Estimates, from a fitted model

For each compound: ML-estimated second-order elastic constant C12 [gigapascals]; ML-estimated temperature of fusion [K]; ML-estimated volume per atom [Å³]; ML-estimated Debye temperature Θ_D [kelvins]
Fe2GaZn: 107, 1200, 13.2, 350
BrISr: 14.8, 940, 35, 160
B1.95Te0.05N: 97, 1800, 9.2, 900
AgKMoO4: 38.8, 980, 16.8, 220
Ag7Cs2GaS6: 26.8, 1000, 24, 160
S5Zr4: 52, 2000, 19.3, 370
Rh2Zr: 161, 2000, 16.0, 330
Al2Zn: 55, 850, 16.5, 390
Ag4Hf3O8: 93, 1900, 13.7, 300
Ti0.11V0.89: 120, 2000, 14.2, 380
Fe5Ir4Ni: 171, 1800, 13.0, 360
Br6SeTl2: 14.6, 680, 31, 120
Be3Sb2PdS7: 23.8, 1200, 19.7, 280
InSe2: 25.2, 1000, 26, 180
Ag0.9Pt0.1: 95, 1300, 16.7, 230
Ti0.8B1.97Pt0.2: 103, 2800, 8.6, 880
Tm2Ni2O5: 113, 2100, 11.2, 420
Fe5Ge2: 111, 1400, 12.3, 380
La2Co12.4Ti4.6 [R-3m]: 108, 1500, 14.0, 330
F10Sr3Ti: 38.6, 1100, 14.1, 360
Ce4S3: 19.6, 2000, 25, 250
MoWMn: 156, 2100, 14.4, 370
Fe2La: 51, 1300, 18.4, 220
Cs2Mg6S7: 24.7, 1600, 26, 280
Ge2Mn3: 73, 1200, 14.1, 390
Ga0.01Si0.99 [Fd-3m]: 61, 1500, 20, 610
BrFFe: 36.2, 1000, 18.9, 230
Ca0.7Ho0.3: 18.0, 1000, 40, 190
S4SbY: 26.3, 1200, 24, 260
Ge0.8Co6.004Al0.316S0.88: 124, 1400, 11.8, 400
Yb2LuIn3Ga2: 37.6, 1200, 23, 200
ordered K0.5Cs0.5Cl [Fm-3m]: 7.5, 940, 35, 170